Values estimated by a neural network:

ML-r²SCAN+rVV10 predicts that amorphous Al-Si-O-N (cation ratio Al:Si = 72:28, N/(N+O) = 0.27) (remark: a learned potential made the glass) has a dens. of 3.01 g/cm^3.
ML-r²SCAN predicts that ScYMn3 (space group C2/m) has a plasma frequency of 1.59 eV.
ML-r²SCAN+rVV10 predicts that amorphous Hf43H26P31 at 2.100 g/cm³ (remark: a learned potential made the glass) has an elastic modulus (E) of 122 GPa.
ML-r²SCAN+rVV10 gives the (010) surface of Cd2In4Sn2AsP7 (space group Cm) a surface formation energy of 0.80 J/m2.